Sulfur on the fluorine site in fluorite CaF2 was studied in ML-r2SCAN with HSE06 band edges (remark: further charges may be stable), where its donor level (0/+1) above Ev equals 3.70 eV.